Task: estimate the ML-r2SCAN with spin–orbit coupling result for C$_{19}$Zn$_{16}$N$_4$O (space group Cc).
Answer: r2SCAN gap with the coupling 1.01 eV

Q: What does ML-r2SCAN with spin–orbit coupling give for CsNa2Cd2F7 (space group I4/mmm)?
A: The r2SCAN gap with the coupling is 4.12 eV.

Q: What does ML-r2SCAN with spin–orbit coupling give for Ba$_2$Hf$_6$O$_{11}$N$_2$ (space group Cm)?
A: The r2SCAN gap with the coupling is 3.40 eV.

Task: estimate the ML-r2SCAN with spin–orbit coupling result for GaSbI$_6$ (space group C2/m).
Answer: r2SCAN gap with the coupling 1.70 eV

Q: What does ML-r2SCAN with spin–orbit coupling give for sodium bismuth sulfide (space group P2$_1$/m)?
A: The r2SCAN gap with the coupling is 1.11 eV.

Task: estimate the ML-r2SCAN with spin–orbit coupling result for MgH$_2$Cl$_2$ (space group C2/m).
Answer: r2SCAN gap with the coupling 6.78 eV

Q: What does ML-r2SCAN with spin–orbit coupling give for RbZnTlF$_6$ (space group C2/c)?
A: The r2SCAN gap with the coupling is 3.30 eV.

Task: estimate the ML-r2SCAN with spin–orbit coupling result for LuTeO4Cl (space group P-1).
Answer: r2SCAN gap with the coupling 3.38 eV

Q: What does ML-r2SCAN with spin–orbit coupling give for Ba$_2$Al$_6$O$_{11}$ (space group Pnnm)?
A: The r2SCAN gap with the coupling is 4.92 eV.

Task: estimate the ML-r2SCAN with spin–orbit coupling result for Cs$_4$P$_2$O$_7$ (space group P6$_3$/mmc).
Answer: r2SCAN gap with the coupling 4.56 eV

Task: estimate the ML-r2SCAN with spin–orbit coupling result for PTeF$_4$ (space group I4/mcm).
Answer: r2SCAN gap with the coupling 0.85 eV

Q: What does ML-r2SCAN with spin–orbit coupling give for C$_{18}$Li$_{20}$N$_2$ZnO$_4$ (space group P$\bar{1}$)?
A: The r2SCAN gap with the coupling is 1.95 eV.

Q: What does ML-r2SCAN with spin–orbit coupling give for Rb$_5$IBr$_4$ (space group C2/m)?
A: The r2SCAN gap with the coupling is 4.21 eV.

Task: estimate the ML-r2SCAN with spin–orbit coupling result for Rb$_2$Pb$_2$Se$_3$ (space group P4/n).
Answer: r2SCAN gap with the coupling 1.15 eV

Task: estimate the ML-r2SCAN with spin–orbit coupling result for KBa$_8$NaTa$_6$O$_{24}$ (space group Im$\bar{3}$m).
Answer: r2SCAN gap with the coupling 3.48 eV

Task: estimate the ML-r2SCAN with spin–orbit coupling result for RbCeBi$_6$I$_{11}$Cl$_4$ (space group P$\bar{1}$).
Answer: r2SCAN gap with the coupling 0.26 eV

Task: estimate the ML-r2SCAN with spin–orbit coupling result for Si$_{20}$H$_{16}$N$_4$O$_4$ (space group P$\bar{1}$).
Answer: r2SCAN gap with the coupling 2.16 eV

Task: estimate the ML-r2SCAN with spin–orbit coupling result for BaYZnNbO$_6$ (space group P1).
Answer: r2SCAN gap with the coupling 3.64 eV

Q: What does ML-r2SCAN with spin–orbit coupling give for Ca$_7$Au$_3$H$_{17}$ (space group P31c)?
A: The r2SCAN gap with the coupling is 1.88 eV.

Task: estimate the ML-r2SCAN with spin–orbit coupling result for SbNOF6 (space group P1).
Answer: r2SCAN gap with the coupling 3.19 eV

Q: What does ML-r2SCAN with spin–orbit coupling give for Rb$_4$Y$_7$Ho$_2$AgTe$_8$Se$_8$ (space group P$\bar{1}$) (remark: 4f levels left out)?
A: The r2SCAN gap with the coupling is 1.31 eV.

Task: estimate the ML-r2SCAN with spin–orbit coupling result for LiIrCl$_4$ (space group C2/m).
Answer: r2SCAN gap with the coupling 1.83 eV

Q: What does ML-r2SCAN with spin–orbit coupling give for O$_{28}$H$_{40}$B$_2$N$_8$Cu (space group P$\bar{1}$)?
A: The r2SCAN gap with the coupling is 1.86 eV.

Task: estimate the ML-r2SCAN with spin–orbit coupling result for GaNbMoO$_7$ (space group P2$_1$/c).
Answer: r2SCAN gap with the coupling 2.64 eV